Estimated by a model fitted to DFT

According to ML-r2SCAN, the -2 state of interstitial C in wurtzite ZnO has a diffusion barrier of 1.44 eV.

At the ML-estimated r2SCAN level, Ni atom at an interstitial site in the +1 charge state in SiC (P63mc) (4H) shows an activation energy for migration of 1.61 eV.

At the estimated r2SCAN level, the Fe interstitial with charge +2 in wurtzite BeO shows a migration barrier of 1.37 eV.

At the ML-predicted r2SCAN level, N-site Ge with an adjacent N vacancy in ZrN (Fm-3m) (rock-salt) shows a diffusion barrier of 4.01 eV.

At the estimated r2SCAN level, Sb migration by the interstitial mechanism in Sc2O3 (Ia-3) (bixbyite, charge +3) shows a migration barrier of 1.83 eV.

At the surrogate r2SCAN level, P migration by the vacancy mechanism in HfO2 (Pca21) (polar orthorhombic, on O's site, paired with a vacancy of O, charge 0) shows a migration barrier of 2.2 eV.

According to ML-r2SCAN, interstitial Ti atoms in the +3 charge state in zinc-blende InP has a migration barrier of 1.65 eV.

According to ML-estimated r2SCAN, the interstitial Pt atom carrying total charge +2 in GeO2 (rutile) has a kinetic barrier to long-range diffusion of 1.23 eV.

According to estimated r2SCAN, Mn hopping via vacancies in ZnTe (F-43m) (zinc-blende, on Zn's site, paired with a vacancy of Zn, charge -2) has an energy barrier for diffusion (excluding formation) of 1.27 eV.

According to ML-predicted HSE06, B on interstitial sites in the +3 charge state in Si3N4 (β-phase) has a hopping barrier for long-range diffusion of 0.78 eV.

At the surrogate r2SCAN level, Zr migration by the interstitial mechanism in LaAlO3 (R-3c) (rhombohedral, charge +2) shows a migration barrier of 1.69 eV.

According to ML-HSE06, interstitial S atoms in the +2 charge state in Al2O3 (C2/m) (θ-phase) has an energy barrier for diffusion (excluding formation) of 0.8 eV.

According to ML-predicted HSE06, Te on interstitial sites with charge 0 in ZrO2 (P42/nmc) (tetragonal) has a migration energy of 1.05 eV.

At the surrogate r2SCAN level, H interstitial in the -1 charge state in In2O3 (Ia-3) (bixbyite) shows a migration barrier of 1.43 eV.

At the surrogate HSE06 level, Se atom at an interstitial site carrying total charge 0 in ZnS (F-43m) (zinc-blende) shows a migration enthalpy of 0.83 eV.

At the surrogate r2SCAN level, substitutional Ag on the C sublattice diffusing with a C vacancy carrying total charge -1 in C (diamond-cubic) shows a migration enthalpy of 9.56 eV.

According to ML-estimated r2SCAN, F_int in fcc Rh has a hopping barrier for long-range diffusion of 0.85 eV.

According to estimated HSE06, Mn interstitial [+2] in Cu2O (Pn-3m) (cuprite) has an activation energy for migration of 0.44 eV.

According to estimated DFT (r2SCAN), interstitial vanadium diffusion in zircon-type ZrSiO4 (singly positive) has a migration barrier of 0.75 eV.

At the ML-predicted HSE06 level, the +3 state of P_int in La2O3 (hexagonal) shows a kinetic barrier to long-range diffusion of 1.4 eV.

At the estimated HSE06 level, Ar on interstitial sites with charge 0 in AlN (wurtzite) shows a diffusion barrier of 1.08 eV.

According to ML-predicted HSE06, hafnium migration by the vacancy mechanism in CdTe (F-43m) (zinc-blende, on Cd's site, paired with a vacancy of Cd, charge 0) has a migration enthalpy of 1.36 eV.

According to ML-r2SCAN, Ta migration by the interstitial mechanism in SnO2 (P42/mnm) (rutile, charge +4) has an activation energy for migration of 1.16 eV.

At the ML-HSE06 level, tungsten migration by the interstitial mechanism in Ga2O3 (C2/m) (β-phase, charge +2) shows a migration barrier of 1.32 eV.